Rough figures, taken from calculations and perturbed at random

Calculations on a nearest-neighbor N_O–Hf_Ga pair in beta-Ga2O3 with approximate HSE06 yield a (2+/+) charge transition level above the VBM of 1.48 eV.
With approximate HSE06, we obtain for B on Ga's site next to Se on As's site in zinc-blende GaAs in F-43m (remark: at or just beyond a band edge in HSE06) a (+/0) charge transition level above the VBM of 1.8 eV.
Calculations on a nearest-neighbor Sc_Hf–Al_Zr pair in ordered Hf0.5Zr0.5O2 in Pc (ordered alloy) with approximate HSE06 (remark: Al_Zr–Sc_Hf(+2) can rearrange into a lower defect; the host may rearrange around Al_Zr–Sc_Hf(+2); the host may rearrange around Al_Zr–Sc_Hf(0); Al_Zr–Sc_Hf can rearrange into a lower defect) yield a (2+/0) charge transition level above the VBM of 0.47 eV.